Rough figures, taken from calculations and perturbed at random

Q: What does approximate r2SCAN give for the Mg_Al-V_Al pair in the -4 charge state in AlN (wurtzite) (remark: The guest and the vacancy have formal charges of one sign, so they may repel, and be kept together only by the definition)?
A: The migration barrier (within the (0 0 1) plane) is 1.94 eV.